A fitted model's guesses for real and hypothetical materials (not first-principles results).

Compound	Functional	Remark	Electron barrier from the first layer into the second [eV]
Al0.3125Ga0.6875Sb/Al0.5Ga0.5As0.9375Sb0.0625 interface, strained to InP (001)	ML-HSE06 + SOC	this method failed a lab check	-0.3